Estimates, from a fitted model

Table. ML-estimated atomic volume Ω [Å³ per atom].
Rh7O5F11, 11.20
OPt3Y5, 20.6
O8Rb3V2Y, 17.56
Mn2In4Si5O18, 11.79
Zr0.9Mg0.1O2, 11.52
SiAg2H6O4N2F6, 10.73
Ba3Ge4O26Ta6, 14.39
Cs3NaO8Se2, 19.31